Machine-learning estimates, not calculations

crystal  case  method  remark  energy of the +6/+4 transition above the valence band top [eV]
monoclinic HfO2  As_O-La_Hf complex  surrogate HSE06  shallow levels aren't counted  1.01